Properties predicted by machine learning for materials that may not exist (not simulated directly)

amorphous 21.4Ta$_2$O$_5$–41.4HfO$_2$–16.6La$_2$O$_3$–20.7SiO$_2$ (mol%); ML-r2SCAN with HSE06's shift (remark: a learned potential made the glass; this method failed a lab check); predicted Tauc gap: 5.15 eV
a-Sb$_{31}$Ga$_{11}$Sr$_{10}$Te$_{48}$; ML-r2SCAN with HSE06's shift (remark: a learned potential made the glass; this method failed a lab check); predicted Tauc gap: 0.79 eV
a-In$_{24}$Sb$_{11}$Se$_{65}$; ML-r2SCAN with HSE06's shift (remark: a learned potential made the glass; this method failed a lab check); predicted Tauc gap: 1.38 eV
a-Si$_{0.45}$B$_{0.32}$Al$_{0.23}$O$_{0.723}$N$_{0.668}$; ML-r2SCAN with HSE06's shift (remark: a learned potential made the glass; this method failed a lab check); predicted Tauc gap: 5.12 eV
a-La$_{16}$Ta$_{61}$S$_{23}$; ML-r2SCAN with HSE06's shift (remark: a learned potential made the glass; this method failed a lab check); predicted Tauc gap: 2.77 eV
a-Si$_{0.49}$Ca$_{0.43}$Al$_{0.08}$O$_{0.813}$N$_{0.478}$; ML-r2SCAN with HSE06's shift (remark: a learned potential made the glass; this method failed a lab check); predicted Tauc gap: 4.92 eV
amorphous Al91Mg7Si2 oxide; ML-r2SCAN with HSE06's shift (remark: a learned potential made the glass; this method failed a lab check); predicted Tauc gap: 5.45 eV
amorphous Si90Ni10 oxide; ML-r2SCAN with HSE06's shift (remark: a learned potential made the glass; this method failed a lab check); predicted Tauc gap: 5.97 eV
a-Hf$_{0.58}$Ba$_{0.26}$B$_{0.16}$O$_{0.54}$N$_{0.746}$; ML-r2SCAN with HSE06's shift (remark: a learned potential made the glass; this method failed a lab check); predicted Tauc gap: 3.14 eV
a-Si$_{62}$Te$_{38}$; ML-r2SCAN with HSE06's shift (remark: a learned potential made the glass; this method failed a lab check); predicted Tauc gap: 1.04 eV
a-Sb$_{36}$Zn$_{10}$Se$_{54}$; ML-r2SCAN with HSE06's shift (remark: a learned potential made the glass; this method failed a lab check); predicted Tauc gap: 1.25 eV
a-TeO$_{0.878}$N$_{0.748}$; ML-r2SCAN with HSE06's shift (remark: a learned potential made the glass; this method failed a lab check); predicted Tauc gap: 2.46 eV
amorphous Ti75Ni20Zr5 oxide; ML-r2SCAN with HSE06's shift (remark: a learned potential made the glass; this method failed a lab check); predicted Tauc gap: 3.96 eV
amorphous 46ZrO$_2$–42SiO$_2$–12WO$_3$ (mol%); ML-r2SCAN with HSE06's shift (remark: a learned potential made the glass; this method failed a lab check); predicted Tauc gap: 4.66 eV
a-Si$_{0.53}$Ti$_{0.47}$O$_{0.545}$N$_{0.97}$; ML-r2SCAN with HSE06's shift (remark: a learned potential made the glass; this method failed a lab check); predicted Tauc gap: 3.19 eV
amorphous 78HfO$_2$–16.5Y$_2$O$_3$–5.5Ta$_2$O$_5$ (mol%); ML-r2SCAN with HSE06's shift (remark: a learned potential made the glass; this method failed a lab check); predicted Tauc gap: 5.21 eV
amorphous 55In$_2$O$_3$–45MgO (mol%); ML-r2SCAN with HSE06's shift (remark: a learned potential made the glass; this method failed a lab check); predicted Tauc gap: 2.29 eV
amorphous 80Al$_2$O$_3$–20Ta$_2$O$_5$ (mol%); ML-r2SCAN with HSE06's shift (remark: a learned potential made the glass; this method failed a lab check); predicted Tauc gap: 5.09 eV
amorphous 71HfO$_2$–19.7SiO$_2$–9.3La$_2$O$_3$ (mol%); ML-r2SCAN with HSE06's shift (remark: a learned potential made the glass; this method failed a lab check); predicted Tauc gap: 5.70 eV
a-Ge$_{13}$Te$_{49}$Se$_{38}$; ML-r2SCAN with HSE06's shift (remark: a learned potential made the glass; this method failed a lab check); predicted Tauc gap: 0.86 eV
a-Ge$_{81}$Te$_{12}$Se$_7$; ML-r2SCAN with HSE06's shift (remark: a learned potential made the glass; this method failed a lab check); predicted Tauc gap: 0.36 eV
amorphous Co84Si11Al5 oxide; ML-r2SCAN with HSE06's shift (remark: a learned potential made the glass; this method failed a lab check); predicted Tauc gap: 3.78 eV
amorphous Sb27Se53Te20; ML-r2SCAN with HSE06's shift (remark: a learned potential made the glass; this method failed a lab check); predicted Tauc gap: 0.93 eV
a-Si$_{24}$Se$_{48}$S$_{28}$; ML-r2SCAN with HSE06's shift (remark: a learned potential made the glass; this method failed a lab check); predicted Tauc gap: 2.23 eV